# A fitted model's guesses for real and hypothetical materials

[ML-r2SCAN] Ca3Al2CdGa6Se16 (space group P2, monoclinic): static dielectric constant κ = 12.7
[ML-HSE06] YPa2Mn5CoO17 (space group P4/mmm, tetragonal): static dielectric constant κ = 24.3
[ML-r2SCAN] K6Mn2Ge2W2O17 (space group Fm-3m, cubic): static dielectric constant κ = 28.3
[ML-r2SCAN and r2SCAN+rVV10] MnSr5Te6 (space group C2/m, monoclinic): static dielectric constant κ = 13.9
[ML-r2SCAN+U and HSE06] AgTi3O6(PO4)2 (space group P2_1/c, monoclinic): static dielectric constant κ = 18.2
[ML-r2SCAN+rVV10 and HSE06] Ni3Sb4P2F36 (space group C2): static dielectric constant κ = 4.21
[ML-r2SCAN] Be3(AsO4)2 (space group P2_1/c, monoclinic): static dielectric constant κ = 5.93
[ML-r2SCAN] Ba2GaGeN (space group P2_1/m, monoclinic): static dielectric constant κ = 27.0
[ML-r2SCAN+U, with HSE06's ε∞] CaLaBiHfO6 (space group R3, rhombohedral): static dielectric constant κ = 34.1
[ML-r2SCAN] Ca2B2O5 (space group P2_1/c, monoclinic): static dielectric constant κ = 7.4
[ML-r2SCAN and r2SCAN+rVV10] LiAlSe2 (space group P-4m2, tetragonal): static dielectric constant κ = 6.9
[ML-r2SCAN+U] Lu3CuO6 (space group P-1, triclinic): static dielectric constant κ = 16.0
[ML-r2SCAN] Sr3TeO6 (space group P-1, triclinic): static dielectric constant κ = 12.8
[ML-PBEsol+U] Rb4Mn3ZrO2H10 (space group P4/mmm, tetragonal): static dielectric constant κ = 13.3
[ML-r2SCAN] PrHoRuO5 (space group Pnma, orthorhombic): static dielectric constant κ = 20.9
[ML-r2SCANh] C8H12N2S4 (space group P2_1/c, monoclinic): static dielectric constant κ = 4.19
[ML-r2SCAN+U and HSE06] Al3CoNi3Rh2O12 (space group P-1, triclinic): static dielectric constant κ = 9.2
[ML-r2SCAN] BaCa(CO3)F2 (space group P63/m): static dielectric constant κ = 9.5
[ML-r2SCAN and r2SCAN+rVV10] BaTmCuS3 (space group P2, monoclinic): static dielectric constant κ = 14.0
[ML-PBEsol+U] Ni2SiS4 (space group P6_3/m, hexagonal): static dielectric constant κ = 9.4
[ML-r2SCAN] K2Na4Mg2In3AgF20 (space group P-1, triclinic): static dielectric constant κ = 8.1
[ML-r2SCAN] Y4Mn2H6Br2N7 (space group P2_1/c, monoclinic): static dielectric constant κ = 14.6
[ML-r2SCAN] Sc7V8Zn3CrO35 (space group C2/c): static dielectric constant κ = 16.2
[ML-r2SCAN] Cs2WO4 (space group P3_221, trigonal): static dielectric constant κ = 6.40
[ML-r2SCAN] Ca2La(CO3)3F (space group P2_1/m, monoclinic): static dielectric constant κ = 9.6
[ML-r2SCAN] InAlSi2S6 (space group R3, rhombohedral): static dielectric constant κ = 10.3
[ML-r2SCAN] CsZr4AgAu2O8 (space group C2, monoclinic): static dielectric constant κ = 16.4
[ML-PBEsol+U] AsPO4 (space group Cmcm): static dielectric constant κ = 13.4
[ML-r2SCAN+U and HSE06] tetragonal spinel NiRh2O4: static dielectric constant κ = 10.3
[ML-r2SCAN+U and HSE06] K9Cd6Cl7F14 (space group P21/c): static dielectric constant κ = 8.1
[ML-r2SCAN] DySCl (space group P2_1/c, monoclinic): static dielectric constant κ = 11.6
[ML-r2SCAN and r2SCAN+rVV10] ZnBeTe2 (space group Cm, monoclinic): static dielectric constant κ = 9.3